Estimated by a model fitted to DFT

When As at a Zr site paired with a N atom occupying an O site in monoclinic ZrO2 in P21/c is calculated with ML-HSE06 (remark: shallow levels aren't counted), the depth of the +4/+2 level below the CBM is 3.49 eV.

When the nearest-neighbour pair of Nb at a site normally held by C and Zn occupying one Si site in 4H-SiC is calculated with ML-estimated HSE06 (remark: shallow levels aren't counted), the 0/-1 level relative to the VBM is 1.45 eV.